Estimates for ideal, clean interfaces

compound & theory & ideal work of separation [J m-2] \\
\hline
hexagonal Er(101̄0)/cubic HoMg(110) stack & estimated r2SCAN+rVV10 & 2 \\
monoclinic Pt₃Si(101̄)/trigonal Ni₂In₃(0001) stack & estimated r2SCAN+rVV10 & 2.8 \\
Cmc21 Cs2Se3(110) on R-3m KLaTe2(0001) & estimated r2SCAN+rVV10 & 0.4 \\
cubic ThSe(100)/tetragonal Ti₄O₅(001) stack & estimated r2SCAN+rVV10 & 1.2 \\